Surrogate-model predictions

{"compound": "cubic Y2O3", "space_group": "Ia-3", "system": "Be on the Y site next to substitutional S on the O sublattice", "method": "ML-estimated HSE06", "charge-conserving binding energy for Be_Y(+1) + S_O(+2) → Be_Y–S_O(+3) [eV]": 3.94}
{"compound": "theta-Al2O3", "system": "Ni on the Al sublattice and a single Ni interstitial side by side", "method": "ML-estimated HSE06", "association energy for Ni_Al(-1) + Ni_i(0) → Ni_Al–Ni_i(-1) [eV]": 0.74}
{"compound": "monoclinic HfO2", "system": "nearest-neighbour configuration of Lu substituting for Hf and Sn substituting for Hf", "method": "ML-estimated HSE06", "charge-conserving binding energy for Lu_Hf(-1) + Sn_Hf(-2) → Lu_Hf–Sn_Hf(-3) [eV]": -0.32}
{"compound": "zinc-blende GaAs", "system": "1NN complex of an interstitial Fe atom with Nb substituting for Ga", "method": "surrogate HSE06", "remark": "shallow levels aren't counted", "transition level above valence band (+1/0) [eV]": 0.79}
{"compound": "rock-salt MgO", "system": "calcium at a magnesium site paired with nitrogen substituting for oxygen", "method": "ML-HSE06", "remark": "shallow levels aren't counted", "(0/-1) level measured from the valence band maximum [eV]": 2.56}
{"compound": "wurtzite AlN", "space_group": "P63mc", "system": "1NN complex of the Cl interstitial with Zn occupying one Al site", "method": "ML-HSE06", "association energy for Zn_Al(-1) + Cl_i(+1) → Zn_Al–Cl_i(0) [eV]": 1.14}
{"compound": "diamond-cubic Ge", "space_group": "Fd-3m", "system": "H_i interstitial next to a Mn interstitial", "method": "ML-estimated HSE06", "remark": "shallow levels aren't counted", "thermodynamic charge transition level (+1/0) from the valence band [eV]": 0.28}
{"compound": "bulk 2H-WSe2", "system": "diffusing Ga interstitials carrying total charge +3", "method": "surrogate HSE06", "long-range migration barrier [eV]": 1.23}
{"compound": "orthorhombic Si2N2O", "system": "nearest-neighbor pair of Sn replacing a Si atom and Li at a Si site", "method": "surrogate HSE06", "remark": "shallow levels aren't counted", "ε(-1/-2) referenced to the valence band edge [eV]": 2.69}
{"compound": "2H-MoS2", "system": "P on Mo's site next to Y on Mo's site", "method": "estimated HSE06", "remark": "shallow levels aren't counted", "transition level above valence band (-1/-2) [eV]": 0.64}
{"compound": "quartz-type GeO2", "system": "nearest-neighbor pair of substitutional Y on the Ge sublattice and S at an O site", "method": "ML-estimated HSE06", "binding energy evaluated at mid-gap [eV]": 0.46}
{"compound": "C", "space_group": "Fd-3m", "system": "Be occupying one C site adjacent to Be occupying one C site", "method": "surrogate HSE06", "remark": "shallow levels aren't counted", "CBM-referenced depth of ε(0/-1) [eV]": 3.4}
{"compound": "hexagonal La2O3", "system": "single Se atom replacing O and Sr occupying one La site side by side", "method": "estimated HSE06", "remark": "shallow levels aren't counted", "CBM-referenced depth of ε(+5/+3) [eV]": 4.49}
{"compound": "InGaZnO4", "space_group": "P2/m", "system": "nearest-neighbour pair of interstitial O and the La-on-In substitution, an ordered alloy", "method": "surrogate HSE06", "charge-neutral pair binding energy [eV]": 0.3}
{"compound": "CuAu-I ordered InGaAs2", "space_group": "P-4m2", "system": "nearest-neighbor pair of an Y atom occupying a Ga site and Nb at an In site, an ordered alloy", "method": "ML-predicted HSE06", "reaction energy gain for Nb_In(+2) + Y_Ga(0) → Nb_In–Y_Ga(+2) [eV]": 0.11}
{"compound": "rhombohedral LaAlO3", "system": "complex of arsenic in place of one aluminum atom and a scandium atom occupying an aluminum site", "method": "surrogate HSE06", "association energy for As_Al(0) + Sc_Al(0) → As_Al–Sc_Al(0) [eV]": 0.1}
{"compound": "rutile SnO2", "system": "interstitially diffusing C carrying total charge +2", "method": "ML-predicted HSE06", "migration barrier [eV]": 1.37}
{"compound": "zinc-blende GaP", "space_group": "F-43m", "system": "nearest-neighbor pair of a missing gallium atom and a S_P substitution", "method": "estimated HSE06", "complex binding energy, S_P(+1) + v_Ga(-2) → S_P–v_Ga(-1) [eV]": 1.46}
{"compound": "2H-tungsten disulfide", "system": "pair made of a vanadium interstitial and a chlorine interstitial", "method": "ML-predicted hybrid DFT (HSE06)", "remark": "shallow levels aren't counted", "donor level (0/+) above E_v [eV]": 0.95}
{"compound": "zircon-type HfSiO4", "system": "substitutional Sc on the Hf sublattice next to a V_O vacancy", "method": "ML-predicted HSE06", "binding energy (positive if they attract) (Sc_Hf(-1) + v_O(0) → Sc_Hf–v_O(-1)) [eV]": 0}
{"compound": "SiGe, ordered as zinc blende (the real alloy is random)", "system": "single F interstitial as a nearest neighbour of one N atom in place of a host Ge atom", "method": "estimated HSE06", "binding energy with the Fermi level at mid-gap [eV]": 1.18}
{"compound": "quartz (SiO2)", "space_group": "P3221", "system": "complex of Ge replacing a Si atom and an extra, interstitial Si atom", "method": "surrogate HSE06", "remark": "shallow levels aren't counted", "transition level above valence band (+2/+1) [eV]": 3.43}
{"compound": "c-Si", "system": "Mg-on-Si substitution next to an extra Fe atom between lattice sites", "method": "ML-HSE06", "pair binding energy for a Fermi level at mid-gap [eV]": 1.42}
{"compound": "β-Ga2O3", "space_group": "C2/m", "system": "vacancy of O next to interstitial Ni", "method": "ML-estimated HSE06", "binding energy (positive if they attract) (v_O(0) + Ni_i(+1) → v_O–Ni_i(+1)) [eV]": 0.61}